Estimates, from a fitted model

ZnS0.99Te0.01 — ML-estimated band gap energy: 3.59 eV
Recall that the ML-estimated band gap energy of Bi0.46Sb1.54Se2.78S0.22 is 1.81 eV.
The ML-estimated thermal conductivity λ of NiGdSb is generally given as 2.3 W/m·K.
YbB2S4? ML-estimated band gap is 1.9 eV.